Crystal, Space group, Case, Theory, Remark, Result
monoclinic ScSbSe₃, #11, phosphorus atom occupying a selenium lattice site, ML-r2SCAN+rVV10 with HSE06 band edges, further charges may be stable, transition level ε(0/1-) measured from the VBM 0.01 eV
Ir(001) on HfSiO4(100) (zircon structure), -, -, ML-r2SCAN+rVV10 with HSE06 band edges, -, n-type SBH 3.27 eV
amorphous Hf54Lu38Si8 oxide, -, -, ML-DFT-r2SCAN, a learned potential made the glass, static dielectric constant ε0 16.1
bilayer of TaFe₂Te₂, -, -, ML-r2SCAN+rVV10, this method failed a lab check, work of adhesion 0.370 J/m2
monoclinic Ba₅Sb₂O₁₀, #9, -, ML-DFT-r2SCAN, -, me* 0.50 m_e
hexagonal Co₂Hf, #194, -, ML-DFT-r2SCAN, -, bulk elastic modulus 176 GPa
Al(111) in contact with TiSi(210), -, -, ML-r2SCAN+rVV10, this method failed a lab check, interfacial work of separation 2.18 J/m2
cubic ZnGa₇Si₄Rh₄ (331) surface, #216, -, ML-DFT-r2SCAN, -, work function 4.56 eV